Estimated by a model fitted to DFT

Within estimated r²SCAN+rVV10, P42/mnm MoO2(001) on R-3m KLaTe2(10-14) (remark: this method failed a lab check: work of separation) is found to have a work of separation of 1.43 J/m².
Within estimated r²SCAN+rVV10, cubic YZn(100) on top of B20 PdGa(100) is found to have a work of separation of 3.12 J/m².
monoclinic Ir4Si5(10-1) on top of orthorhombic Pt3Ge2(001) was studied in estimated r²SCAN+rVV10, where its work of separation equals 2.25 J/m².
Within estimated r²SCAN+rVV10, tetragonal FePt(100) on top of half-Heusler VFeSb(100) (remark: this method failed a lab check: work of separation) is found to have a work of separation of 3.43 J/m².
Within estimated r²SCAN+rVV10, cubic CdSe(100) on top of trigonal BaZnO2(10-12) is found to have a work of separation of 1.62 J/m².
Within estimated r²SCAN+rVV10, Ni(001)/BN(0001) (layered boron nitride type) (remark: this method failed its lab check) is found to have a work of separation of 0.54 J/m².
trigonal Tm2O2S(0001) on top of palmierite-type Sr3V2O8(0001) was studied in estimated r²SCAN+rVV10, where its work of separation equals 0.85 J/m².
Within estimated r²SCAN+rVV10, rhombohedral Ba2PCl(0001) on top of α-BaCu2S2(101) is found to have a work of separation of 0.44 J/m².
Cr(110)/β-YF3-type YF3(010) was studied in estimated r²SCAN+rVV10 (remark: this method failed a lab check: a work of adhesion's change between two substrates), where its work of separation equals 0.77 J/m².
orthorhombic Ca2SiO4(100) on top of rhombohedral CuAlO2(01-12) was studied in estimated r²SCAN+rVV10, where its work of separation equals 0.72 J/m².
Pm-3m LuMg(110) on I4/m Hf5Te4(110) was studied in estimated r²SCAN+rVV10, where its work of separation equals 1.67 J/m².
trigonal Ti2O(10-10) on top of fcc Pt(110) was studied in estimated r²SCAN+rVV10, where its work of separation equals 6.6 J/m².
Ca(111)/BaO-ended cubic perovskite-type BaZrO3(001) was studied in estimated r²SCAN+rVV10 (remark: this method failed a lab check: a work of adhesion's change between two substrates), where its work of separation equals 0.85 J/m².
tetragonal InGaP2(112) [zincblende (110)] on top of cubic CsPbBr3(110) was studied in estimated r²SCAN+rVV10, where its work of separation equals 0.48 J/m².
Within estimated r²SCAN+rVV10, hexagonal Zr(10-10) on top of cubic Nb3Al2C(100) is found to have a work of separation of 4.5 J/m².
Within estimated r²SCAN+rVV10, bcc Na(100) on top of orthorhombic Ba3P4(110) (remark: this method failed a lab check: work of separation) is found to have a work of separation of 0.52 J/m².